# Values estimated by a neural network (not simulated directly)

Q: What does ML-r2SCAN meta-GGA give for Cd₅La₃Na₃SeS₁₀ (space group #156)?
A: The K0 is 45.2 GPa.

Task: estimate the ML-DFT (PBEsol) result for Co₄TiSi₂ (space group #136).
Answer: K0 227 GPa